Values estimated by a neural network for materials that may not exist (not first-principles results)

triclinic Sr3ZrSb4N6O6 (space group P1) by ML-r2SCAN -> electron effective mass m* 0.44 m_e